amorphous SiO2–MgO–Al2O3–Sc2O3 (69.4 mol% SiO2, 26.9 mol% MgO, 2.6 mol% Al2O3, 1 mol% Sc2O3); ML-r2SCAN meta-GGA (remark: a learned potential made the glass); formation energy: -2.9 eV/atom
amorphous SiO2–Al2O3–Sc2O3 (75.8 mol% SiO2, 17.4 mol% Al2O3, 6.8 mol% Sc2O3); ML-r2SCAN meta-GGA (remark: a learned potential made the glass); formation energy: -3.0 eV/atom
amorphous As92Al8 oxynitride with 36% N; ML-r2SCAN meta-GGA (remark: a learned potential made the glass); formation energy: -1.3 eV/atom
amorphous Y2O3–SiO2–Ta2O5 (47.3 mol% Y2O3, 47.3 mol% SiO2, 5.3 mol% Ta2O5); ML-r2SCAN meta-GGA (remark: a learned potential made the glass); formation energy: -3.5 eV/atom
amorphous La2O3–Ta2O5–SiO2 (51.4 mol% La2O3, 32.1 mol% Ta2O5, 16.5 mol% SiO2); ML-r2SCAN meta-GGA (remark: a learned potential made the glass); formation energy: -3.4 eV/atom
amorphous Si0.82Ta0.11Mg0.07O1.6N0.26; ML-r2SCAN meta-GGA (remark: a learned potential made the glass); formation energy: -2.6 eV/atom
amorphous SiO2–Y2O3–Al2O3 (60.1 mol% SiO2, 28 mol% Y2O3, 11.9 mol% Al2O3); ML-r2SCAN meta-GGA (remark: a learned potential made the glass); formation energy: -3.3 eV/atom
amorphous Si83Sr13Ti4 oxide; ML-r2SCAN meta-GGA (remark: a learned potential made the glass); formation energy: -3.0 eV/atom
amorphous Ga14Si17Se69 (at.%); ML-r2SCAN+D3 (remark: a learned potential made the glass); formation energy: -0.4 eV/atom
amorphous Ge21As10S69 (at.%); ML-r2SCAN+D3 (remark: a learned potential made the glass); formation energy: -0.2 eV/atom
amorphous La0.79Si0.21O1.33N0.18; ML-r2SCAN meta-GGA (remark: a learned potential made the glass); formation energy: -3.2 eV/atom
amorphous Ta38Y33Si29 oxide; ML-r2SCAN meta-GGA (remark: a learned potential made the glass); formation energy: -3.2 eV/atom
amorphous Ge14Si8As10S61Se7; ML-r2SCAN+D3 (remark: a learned potential made the glass); formation energy: -0.3 eV/atom
amorphous Ga2Ge31Sb4Te7Se56 (at.%); ML-r2SCAN+D3 (remark: a learned potential made the glass); formation energy: -0.2 eV/atom
amorphous Ga11Ge14Sb19S56 (at.%); ML-r2SCAN+D3 (remark: a learned potential made the glass); formation energy: -0.3 eV/atom
amorphous Si16Se61S23 (at.%); ML-r2SCAN+D3 (remark: a learned potential made the glass); formation energy: -0.2 eV/atom
amorphous Ge34Sb5Te61 (at.%); ML-r2SCAN+D3 (remark: a learned potential made the glass); formation energy: 0.0 eV/atom
amorphous Si0.66Y0.34O1.26N0.38; ML-r2SCAN meta-GGA (remark: a learned potential made the glass); formation energy: -2.7 eV/atom
amorphous Al81Si14Sc5 oxide; ML-r2SCAN meta-GGA (remark: a learned potential made the glass); formation energy: -3.1 eV/atom
amorphous Ge29Si10Sb6Te7Se48 (at.%); ML-r2SCAN+D3 (remark: a learned potential made the glass); formation energy: -0.2 eV/atom
amorphous Si0.83Ti0.12Y0.05O1.41N0.38; ML-r2SCAN meta-GGA (remark: a learned potential made the glass); formation energy: -2.5 eV/atom
amorphous Si0.67Sr0.33O0.84N0.56; ML-r2SCAN meta-GGA (remark: a learned potential made the glass); formation energy: -2.3 eV/atom
amorphous Ge18Si14Te68 (at.%); ML-r2SCAN+D3 (remark: a learned potential made the glass); formation energy: 0.0 eV/atom
amorphous Si0.52Al0.25La0.23O0.9N0.57; ML-r2SCAN meta-GGA (remark: a learned potential made the glass); formation energy: -2.4 eV/atom